Rough figures, taken from calculations and perturbed at random.

If you need the work per unit area to separate the interface into two free surfaces for a film of cubic Ca<sub>3</sub>BiN(110) on cubic SiC<sub>2</sub>N<sub>4</sub>(110), approximate r2SCAN+rVV10 gives 1.01 J/m^2.
The work per unit area to separate the interface into two free surfaces for a film of tetragonal CuBSe<sub>2</sub>(110) on tetragonal AgYTe<sub>2</sub>(100), according to approximate r2SCAN+rVV10, is 0.62 J/m^2.
Property: reversible work per unit area to separate the interface into two free surfaces; system: Pb(111) deposited on TaN-ended Ta<sub>2</sub>N(11−21) (ε-Fe2N type); approximate r2SCAN+rVV10 value: 1.8 J/m^2.
The approximate r2SCAN+rVV10 work per unit area to separate the interface into two free surfaces for Pm-3m ZrRu(110) on Cmc21 Si2N2O(010) (remark: this method failed a lab check: work of separation) is 3.7 J/m^2.
For a film of tetragonal SnO<sub>2</sub>(101) on orthorhombic FeP<sub>2</sub>(001), the work per unit area to separate the interface into two free surfaces expected from approximate r2SCAN+rVV10 is about 3.46 J/m^2.
Evaluating the work per unit area to separate the interface into two free surfaces for a film of cubic ZrO<sub>2</sub>(111) on orthorhombic BaCO<sub>3</sub>(001) with approximate r2SCAN+rVV10 gives about 0.8 J/m^2.
Here the reversible work per unit area to separate the interface into two free surfaces for Sn(100) deposited on SrO(001) (rock salt type) (remark: this method failed a lab check: a work of adhesion's change between two substrates) is given by approximate r2SCAN+rVV10 as 0.28 J/m^2.
We report the approximate r2SCAN+rVV10 work per unit area to separate the interface into two free surfaces for a film of tetragonal Y<sub>2</sub>BiO<sub>2</sub>(101) on tetragonal K<sub>2</sub>PdCl<sub>4</sub>(100) (remark: this method failed a lab check: work of separation) as about 0.24 J/m^2.
